Estimated by a model fitted to DFT

the Ta3AlC2 (0001) (P63/mmc)/CoSi2 (110) (Fm-3m) interface was studied in ML-estimated r²SCAN+rVV10, where its work of separation per unit area equals 4.97 J m-2.